# Learned estimates of DFT results for real and hypothetical materials

When migration of the vanadium interstitial in V5As4 (I4/m) (path: the easiest) is calculated with ML-r2SCAN on a learned potential's paths, the migration barrier is 0.8 eV.
When Ga vacancy diffusion in Ga2Ti2O7 (P2/m) (ion charge: 3, path: the easiest) is calculated with ML-r2SCAN on a learned potential's paths, the migration barrier is 1.4 eV.
We ran ML-r2SCAN on a learned potential's paths on Na migration by the interstitial mechanism in Na2Gd2Al2TeO10 (P21/c) (charge: 1, path: the easiest) and found that its migration barrier is 0.2 eV.
We ran ML-HSE06 on a learned potential's paths on migration of the Ho interstitial in HoSb3Se6 (R-3m) (ion charge: 3, path: the easiest) and found that its migration barrier is 1.2 eV.
We ran ML-HSE06 on a learned potential's paths on Cd migration by the vacancy mechanism in Cd(LiO)2(PO4)2 (P-42m) (charge: 2, path: the easiest) and found that its migration barrier is 1.4 eV.
We ran ML-HSE06 on a learned potential's paths on Tl vacancy diffusion in Tl2Cr2MoO10 (P-1) (ion charge: 2, path: the easiest) and found that its migration barrier is 0.7 eV.
When O vacancy diffusion in La3TlO6 (R-3) (ion charge: -2, path: the easiest) is calculated with ML-HSE06 on a learned potential's paths, the migration barrier is 0.8 eV.
We ran ML-HSE06 on a learned potential's paths on migration of the Sr interstitial in SrGd2O6 (P-31m) (ion charge: 2, path: the easiest) and found that its migration barrier is 0.7 eV.
We ran ML-HSE06 on a learned potential's paths on migration of the Nd interstitial in Nd2Si2O7 (P21/c) (ion charge: 3, path: the easiest) and found that its migration barrier is 1.7 eV.
When La migration by the vacancy mechanism in LaMn5Si3 (Cmcm) (path: the easiest) is calculated with ML-r2SCAN on a learned potential's paths, the migration barrier is 2.2 eV.
When Si migration by the interstitial mechanism in CoPtSi4 (P4/mmm) (path: the easiest) is calculated with ML-r2SCAN on a learned potential's paths, the migration barrier is 1.1 eV.
We ran ML-r2SCAN on a learned potential's paths on La vacancy diffusion in La2Si2O7 (P21/c) (ion charge: 3, path: the easiest) and found that its migration barrier is 2.2 eV.